Surrogate-model predictions

## sinoite (Si₂N₂O), defect pair of fluorine substituting for nitrogen and niobium substituting for silicon (F_N–Nb_Si)
ML-estimated HSE06 results
binding energy (positive if they attract) (F_N(-1) + Nb_Si(-1) → F_N–Nb_Si(-2)): 1.18 eV

## θ-Al2O3 (C2/m), Lu on Al's site next to N on O's site
ML-estimated HSE06 results
binding energy (positive if they attract) (Lu_Al(+1) + N_O(+3) → Lu_Al–N_O(+4)): 0.1 eV

## wurtzite GaN (P63mc), Ge on Ga's site next to interstitial Li
ML-HSE06 results
binding energy (positive if they attract) (Ge_Ga(+1) + Li_i(+1) + 2 e⁻ → Ge_Ga–Li_i(0)): -0.47 eV

## 2H-MoS₂, defect pair of rhenium substituting for molybdenum and the oxygen interstitial (Re_Mo–Oᵢ)
ML-predicted HSE06 results
binding energy (positive if they attract) (between neutral defects): 0.02 eV

## beta-Ga2O3 (C2/m), N on O's site next to interstitial Na
estimated HSE06 results
binding energy (positive if they attract) (N_O(-1) + Na_i(+1) → N_O–Na_i(0)): 0.54 eV

## α-quartz SiO₂ (P3₂21), defect pair of nitrogen substituting for oxygen and the copper interstitial (N_O–Cuᵢ)
surrogate HSE06 results
binding energy (positive if they attract) (N_O(0) + Cu_i(+2) → N_O–Cu_i(+2)): 0.68 eV

## ZnO, defect pair of nitrogen substituting for oxygen and titanium substituting for zinc (N_O–Ti_Zn)
ML-predicted HSE06 results
binding energy (positive if they attract) (between neutral defects): 2.59 eV

## monoclinic ZrO₂, defect pair of barium substituting for zirconium and zinc substituting for zirconium (Ba_Zr–Zn_Zr)
surrogate HSE06 results
binding energy (positive if they attract) (Ba_Zr(-2) + Zn_Zr(-2) → Ba_Zr–Zn_Zr(-4)): -0.15 eV

## rhombohedral LaAlO₃ (R3̄c), defect pair of beryllium substituting for lanthanum and the lanthanum vacancy (Be_La–V_La)
surrogate HSE06 results
binding energy (positive if they attract) (Be_La(0) + v_La(-1) → Be_La–v_La(-1)): 1.23 eV

## AlN, defect pair of yttrium substituting for aluminum and the chromium interstitial (Y_Al–Crᵢ)
surrogate HSE06 results
binding energy (positive if they attract) (between neutral defects): 0.49 eV

## monoclinic HfO₂, defect pair of lithium substituting for hafnium and scandium substituting for hafnium (Li_Hf–Sc_Hf)
surrogate HSE06 results
binding energy (positive if they attract) (Li_Hf(0) + Sc_Hf(-1) → Li_Hf–Sc_Hf(-1)): 0.44 eV

## hexagonal La₂O₃, defect pair of phosphorus substituting for lanthanum and phosphorus substituting for lanthanum (P_La–P_La)
ML-predicted HSE06 results
binding energy (positive if they attract) (P_La(0) + P_La(+2) → P_La–P_La(+2)): 1.36 eV

## 2H-WS₂, defect pair of rhenium substituting for tungsten and selenium substituting for sulfur (Re_W–Se_S)
surrogate HSE06 results
binding energy (positive if they attract) (between neutral defects): -0.06 eV

## zinc-blende InP (F-43m), Cl on P's site next to interstitial Li
ML-estimated HSE06 results
binding energy (positive if they attract) (Cl_P(0) + Li_i(+1) → Cl_P–Li_i(+1)): 0.17 eV

## rutile GeO2 (P42/mnm), La on Ge's site next to Zr on Ge's site
surrogate HSE06 results
binding energy (positive if they attract) (La_Ge(+1) + Zr_Ge(0) → La_Ge–Zr_Ge(+1)): 0.33 eV

## Si, defect pair of substitutional phosphorus and the chromium interstitial (P_Si–Crᵢ)
ML-predicted HSE06 results
binding energy (positive if they attract) (between neutral defects): 0.16 eV